Rough figures, taken from calculations and perturbed at random

The nearest-neighbour configuration of a single Al atom replacing Si and one Cu atom in an interstitial position in alpha-quartz SiO2 (P3221) was studied in approximate HSE06, where its complex binding energy for total charge 0 equals 1.58 eV.